Estimated by a model fitted to DFT

We ran estimated HSE06 on the N_O-V_Hf complex in baddeleyite-type HfO2 (remark: shallow levels aren't counted) and found that its ε(+4/+3) referenced to the valence band edge is 0.27 eV.
We ran ML-predicted HSE06 on the S_Si-N_i pair in 4H-SiC and found that its binding energy (positive if they attract) (S_Si(0) + N_i(-1) → S_Si–N_i(-1)) is 1.49 eV.